Compound & Method & Unrelaxed work of adhesion [J m⁻²] \\
\hline
single-layer α-In2Se3 (tetrahedral indium down) in contact with titanium nitride (100) & ML-r2SCAN+rVV10 & 0.6 \\
single-layer bismuth oxybromide in contact with thallium(10-10) & ML-r2SCAN+rVV10 & 0.3 \\
single-layer α-In2Se3 (octahedral indium down) in contact with graphite & ML-r2SCAN+rVV10 & 0.3 \\
single-layer zirconium trisulfide in contact with iridium(100) & ML-r2SCAN+rVV10 & 3.2 \\
monolayer MoSe2 on NbS2 & ML-r2SCAN+rVV10 & 0.4 \\
single-layer tungsten diselenide in contact with 1T-TaSe2 & ML-r2SCAN+rVV10 & 0.3 \\
single-layer phosphorene in contact with zinc(10-10) & ML-r2SCAN+rVV10 & 0.5 \\
single-layer bismuth selenide in contact with cobalt disilicide (110) & ML-r2SCAN+rVV10 & 1.5 \\